Properties predicted by machine learning.

Formula	Space group	Theory	Shear modulus G [GPa]
Ba2InGa2BTeSe9	P-1	ML-r2SCAN+rVV10	14